ML estimates (not calculations)

We ran ML-r²SCAN on Sr4SeS3 (P2/c) and found that its Poisson's ratio is 0.227.
When Ti3NiZn2 (Pmmm) is calculated with ML-r²SCAN, the Poisson's ratio is 0.318.
We ran ML-r²SCAN on Y6Pt5Te (Cmmm, #65) and found that its Poisson's ratio is 0.358.
We ran ML-r²SCAN on Y2InZrP4 (P-3, #147) and found that its Poisson's ratio is 0.254.
When Mn4AlCo3Ru18Rh6 (Cmcm) is calculated with ML-r²SCAN, the Poisson's ratio is 0.270.
We ran ML-r²SCAN on ZnPtBiO6 (P-31c, #163) and found that its Poisson's ratio is 0.337.
When YSc2Ge4 (Immm, #71) is calculated with ML-r²SCAN, the Poisson's ratio is 0.267.
When Sr2YBiSe5 (P4/mmm) is calculated with ML-r²SCAN, the Poisson's ratio is 0.288.
We ran ML-r²SCAN on ThZnIn5 (P4/mmm) and found that its Poisson's ratio is 0.354.
We ran ML-r²SCAN on Ti4C2ON (R-3m, #166) and found that its Poisson's ratio is 0.219.
When Pt5In3 (Cmmm) is calculated with ML-r²SCAN, the Poisson's ratio is 0.371.
When Y2Pt2Ag (P1, #1) is calculated with ML-r²SCAN, the Poisson's ratio is 0.365.
We ran ML-r²SCAN on Pd6Cu2O (P-62c, #190) and found that its Poisson's ratio is 0.388.
When NbP (I41md) is calculated with ML-r²SCAN, the Poisson's ratio is 0.240.
When Ba2CrO5 (I-4, #82) is calculated with ML-r²SCAN, the Poisson's ratio is 0.298.
When Sb3Sc3Sn8 (Immm, #71) is calculated with ML-r²SCAN, the Poisson's ratio is 0.323.
We ran ML-r²SCAN on NiBi6Sb2P3Pt24 (Ima2) and found that its Poisson's ratio is 0.386.
We ran ML-r²SCAN on Hf3Ni2PdAl3 (P63mc, #186) and found that its Poisson's ratio is 0.284.
We ran ML-r²SCAN on BaCoNiGe2 (I-4m2, #119) and found that its Poisson's ratio is 0.257.
When Ti2TaC (C2/m, #12) is calculated with ML-r²SCAN, the Poisson's ratio is 0.321.
When ScInFe3 (Pm-3m, #221) is calculated with ML-r²SCAN, the Poisson's ratio is 0.320.
When IrPd2Zn8 (Immm, #71) is calculated with ML-r²SCAN, the Poisson's ratio is 0.369.
We ran ML-r²SCAN+U on InCr(BO3)2 (R-3, #148) and found that its Poisson's ratio is 0.283.
We ran ML-r²SCAN on Ti4Mn8Ge2MoC5 (R-3m, #166) and found that its Poisson's ratio is 0.241.
We ran ML-r²SCAN on Ca2Co2As2C (C2/m, #12) and found that its Poisson's ratio is 0.255.
We ran ML-r²SCAN+U on CaCuCo2F8 (P-1, #2) and found that its Poisson's ratio is 0.333.
When YMo2N5 (Cmm2, #35) is calculated with ML-r²SCAN, the Poisson's ratio is 0.303.
We ran ML-r²SCAN on Sc2CaZn2 (I4mm) and found that its Poisson's ratio is 0.237.
When La3WN5 (I4/mcm, #140) is calculated with ML-r²SCAN, the Poisson's ratio is 0.279.
We ran ML-r²SCAN on LaPd2Al4Ge (I-43m, #217) and found that its Poisson's ratio is 0.301.
When Ba3MgSiCrO9 (P63mc, #186) is calculated with ML-r²SCAN, the Poisson's ratio is 0.288.
When GaGeAsS (P3m1, #156) is calculated with ML-r²SCAN+rVV10, the Poisson's ratio is 0.228.